## ThI2F2 (space group C2/m, #12)
ML-r2SCAN+rVV10 results
mean electron mass: 3.2 m_e

## Te(10-10) on an AlInN<sub>2</sub>(010) [wurtzite (10-10)] substrate, coincidence cell 2
ML-r2SCAN+rVV10 with HSE06 band edges results
valence offset (film less substrate): 1.69 eV

## La0.5Bi0.5ScO3/Ba0.5Pb0.5HfO3 on BaHf0.25Ti0.75O3(001)
an ML model of a dielectric-dependent hybrid+SOC results
remark: this method failed a lab check
electron barrier from the first layer into the second: -0.07 eV

## Zn<sub>0.3125</sub>Mg<sub>0.6875</sub>S<sub>0.0625</sub>Te<sub>0.9375</sub>/Cd<sub>x</sub>Mg<sub>1−x</sub>Te (x = 0.3125) heterojunction, strained to CdTe (001)
ML-HSE06+SOC results
remark: this method failed a lab check
hole barrier from the first layer into the second: 0.08 eV

## Sr<sub>4</sub>As<sub>2</sub>O(110) on a LuNbO<sub>4</sub>(010) substrate
ML-r2SCAN+rVV10 results
remark: this method failed a lab check
work of separation: 0.57 J/m²

## Sr<sub>2</sub>Mg<sub>2</sub>CuAs<sub>3</sub> (space group #194)
ML-r2SCAN+rVV10 results
bulk modulus: 58 GPa

## Ca<sub>2</sub>SmHf<sub>3</sub>ClO<sub>9</sub> (space group #4), (012)-oriented surface, from the bulk band edges
ML-r2SCAN results
remark: 4f levels left out
ionization energy: 6.50 eV

## Cd<sub>x</sub>Mg<sub>1−x</sub>Te (x = 0.5)/GaAs heterojunction, strained to CdSe<sub>0.1875</sub>Te<sub>0.8125</sub> (110)
ML-HSE06+SOC results
remark: this method failed a lab check
electron barrier from the first layer into the second: -1.58 eV

## ML MoS<sub>2</sub>/V(110) interface
ML-r2SCAN+rVV10 results
unrelaxed work of separation: 2.55 J/m²

## In<sub>0.25</sub>Ga<sub>0.75</sub>As<sub>0.1875</sub>Sb<sub>0.8125</sub>/In<sub>x</sub>Ga<sub>1−x</sub>P (x = 0.875) heterojunction, strained to GaAs<sub>0.25</sub>Sb<sub>0.75</sub> (001)
ML-HSE06+SOC results
remark: this method failed a lab check
hole barrier from the first layer into the second: 0.93 eV

## MgCd<sub>3</sub>Se<sub>4</sub> (space group #215)
ML-r2SCAN and r2SCAN+rVV10 results
electronic permittivity: 5.73

## Na3Mg2NbO6 (space group C2/m), neutral O vacancy, O-rich
ML-HSE06 results
defect formation energy: 6.65 eV

## Cs2Cd3Te4 (space group P2/c), neutral Te vacancy, Te-rich
ML-r2SCAN+rVV10 results
defect formation energy: 2.25 eV

## a-Hf<sub>0.37</sub>Ta<sub>0.34</sub>Sc<sub>0.29</sub>O<sub>2.02</sub>
ML-r2SCAN with HSE06's shift results
remark: a learned potential made the glass; this method failed a lab check
estimated Tauc gap: 4.95 eV

## Ge/Al<sub>x</sub>Ga<sub>1−x</sub>As (x = 0.375) heterojunction, strained to InP (001)
ML-HSE06+SOC results
remark: this method failed a lab check
hole barrier from the first layer into the second: 0.72 eV

## amorphous Hf56Al30La14 oxynitride with 29% N
ML-r2SCAN+rVV10 results
remark: a learned potential made the glass
Young's modulus: 140 GPa

## Sn<sub>3</sub>Hf gate on amorphous ZrO<sub>2</sub>, with 7 interfacial O atoms per nm²
ML-r2SCAN results
remark: a learned potential made the glass; this method failed a lab check
effective work function: 4.18 eV

## Rb<sub>4</sub>SnSiTe<sub>6</sub> (space group #1)
ML-r2SCAN+rVV10 results
mean electron mass: 1.22 m_e

## CoNbF<sub>6</sub> (space group #2)
ML-r2SCAN+U results
shear modulus: 16.3 GPa

## amorphous Hf52Si39Au9 oxide
ML-r2SCAN with HSE06's shift results
remark: a learned potential made the glass; this method failed a lab check
estimated Tauc gap: 4.95 eV

## Na<sub>3</sub>VS<sub>2</sub>O<sub>2</sub> (space group #19)
ML-r2SCAN results
electronic permittivity by r2SCAN: 3.36

## Sr<sub>3</sub>Zr<sub>4</sub>Cu<sub>4</sub>Si<sub>9</sub> (space group #65)
ML-r2SCAN results
plasma frequency: 2.52 eV

## LiSr<sub>2</sub>Nb<sub>3</sub>O<sub>10</sub> (space group #119), temperature: 300 K
ML-r2SCAN results
isotopically pure lattice thermal conductivity: 3.19 W/(m K)

## Mg<sub>15</sub>PO<sub>24</sub> (space group #129)
ML-r2SCAN+U results
shear modulus: 76 GPa